Surrogate-model predictions for possibly hypothetical materials (not first-principles results):

Formula & Space group & Method & Result \\
\hline
SrNb6Sn6 & P6/mmm, hexagonal & ML-r2SCAN & unscreened plasma energy of free electrons 2.5 eV \\
GdNi2P2 & I4/mmm, tetragonal & ML-r2SCAN & elastic constant (C13) 106 GPa \\
Ba2Ga4InGe3 & P-4m2, tetragonal & ML-r2SCAN & Poisson ratio 0.30 \\
TiVCP & P3m1, trigonal & ML-r2SCAN & interband ε2 (3 eV) 15 \\